Rough figures, taken from calculations and perturbed at random.

For a complex of a substitutional Al impurity at the Ga site and a substitutional F impurity at the O site (Al_Ga–F_O) in monoclinic Ga2O3, the lowest energy found relative to the nearest-neighbour configuration for defects 3.65 Å apart in charge state +1 expected from approximate r2SCAN is 0.22 eV.
At the approximate r2SCAN+rVV10 with HSE06 band edges level, the valence band discontinuity ΔEv (positive if higher in the bottom layer) for the Mo0.25W0.75Te2/WSe2 vdW heterojunction (remark: this method failed a lab check: barrier for holes) is -0.6 eV.
Result for a complex of a substitutional Al impurity at the Ti site and a substitutional Nb impurity at the Ti site (Al_Ti–Nb_Ti) in rutile TiO2 (P42/mnm) (remark: sensitive to the host's soft mode), approximate HSE06 level, (0/-) charge transition level above the VBM: 3.28 eV.
For the β-In0.25Ga1.75O3/β-Al0.75In0.25GaO3 interface, strained to β-Ga2O3 (−201) (remark: this method failed a lab check: barrier for holes), the valence band discontinuity ΔEv (positive if higher in the first layer) at the approximate dielectric-dependent hybrid + SOC level of theory is 0.1 eV.
For Al for Si in plane 4 (site 1, with 4 Si as neighbours) at a contact of amorphous Ti0.50Si0.50 on Si, sample 14, approximate r2SCAN (VASP, relaxed, k points: 4) gives the segregation energy E_seg from the bulk as about -0.71 eV.
The table lists the approximate HSE06 (5-/6-) charge transition level below the CBM for a complex of a substitutional Sr impurity at the Hf site and a substitutional Ta impurity at the Hf site (Sr_Hf–Ta_Hf) in HfO2 (Pca21) (remark: some electrons of Sr_Hf–Ta_Hf(-5) may be the host's own; Sr_Hf–Ta_Hf(-5) may not be converged; some electrons of Sr_Hf–Ta_Hf(-6) may be the host's own; Sr_Hf–Ta_Hf(-6) may not be converged) as about -0.1 eV.
The approximate r2SCAN partitioning energy (bulk GaAs minus bulk Ge) for the sodium interstitial defect at the interface formed by GaAs on the (110) face of germanium (1.46×10¹⁴/cm²) is about -0.05 eV.
In the case of an oxygen–silicon divacancy (Vac_O–Vac_Si) in ZrSiO4 (I41/amd) (remark: v_O–v_Si can rearrange into a lower defect; v_Si can rearrange into a lower defect), the binding energy of the complex for Fermi level at the host's own trapped electron's level (positive = bound) from approximate HSE06 is -0.64 eV.
Property: (+/0) charge transition level above the VBM; system: a substitutional Al impurity at the Si site (Al_Si) in zircon-type HfSiO4; approximate PBE0 value: about 0.30 eV.
At the approximate HSE06 level, the E_mig within the (0 0 1) plane for Be migration by the vacancy mechanism in AlN (P63mc, wurtzite, on Al's site, paired with a vacancy of Al, charge -4) (remark: The guest and the vacancy have formal charges of one sign, so they may repel, and be kept together only by the definition) is 2.3 eV.
At the approximate r2SCAN+rVV10 with HSE06 band edges level, the conduction band discontinuity ΔEc (positive if higher in the film) for the KPrTe2(0001)/cubic ZrO2(111) interface (remark: 4f levels left out) is about 1.8 eV.
For a complex of a substitutional Hf impurity at the In site and a substitutional Mg impurity at the Zn site (Hf_In–Mg_Zn) in InGaZnO4 (P2/m, alloy in an ordered configuration), the approximate HSE06 binding energy of the complex for neutral pair from neutral constituents (positive = bound) is about 0.28 eV.
[approximate r2SCAN] The E_seg per defect for a Σ5(310) grain boundary in Mo with S in hole 1 and O in hole 2 is about -2.7 eV.
If approximate r2SCAN is used for gallium substituted for germanium or silicon at the interface of Si0.75Ge0.25 grown on Si(110) (0.6×10¹⁴/cm²) (remark: the alloy is an ordered stand-in), the resulting interfacial segregation energy relative to bulk Si0.75Ge0.25 is 0.0 eV.
In this work, the binding energy of the complex for La_Zr^{+} + H_i^{+} ⇌ (La_Zr–H_i)^{2+} (positive = bound) for La on Zr's site next to interstitial H in ZrSiO4 (I41/amd) at the approximate HSE06 level is about 0.31 eV.
Estimated (+/-) charge transition level below the CBM for P on Si's site next to a vacancy of Hf in HfSiO4 (I41/amd) (remark: the host may rearrange around P_Si–v_Hf(+1); P_Si–v_Hf can rearrange into a lower defect) (approximate HSE06): 6.32 eV.
The short answer is that the approximate r2SCAN three-dimensional diffusion barrier (upper limit) for Co migration by the interstitial mechanism in SnO2 (P42/mnm, rutile, charge +3) (remark: At the highest saddle the closed shell isn't the lowest electronic state; If the spin changes on the way, to 2 unpaired electrons, the barrier in r2SCAN could be as low as 1.11 eV; If the spin changes on the way, to 2 unpaired electrons, the barrier in HSE06 could be as low as 0.92 eV; If the spin changes on the way, to 4 unpaired electrons, the barrier in r2SCAN in the smaller cell could be as low as 1.18 eV) is 2.76 eV.
The entry for La migration by the vacancy mechanism in SnO2 (P42/mnm, rutile, on Sn's site, paired with a vacancy of Sn, charge -5) (remark: The guest and the vacancy have formal charges of one sign, so they may repel, and be kept together only by the definition) records the approximate r2SCAN highest saddle-point energy for solute jumps as 0.60 eV.
